## Al2SiTe(211) slab (space group I-42d)
ML-r²SCAN+rVV10 results
surface energy: 0.89 J/m²

## Al(111) bonded to α-cristobalite-structured SiO2(001)
ML-r²SCAN+rVV10 results
remark: this method failed a lab check
work of separation: 1.60 J/m²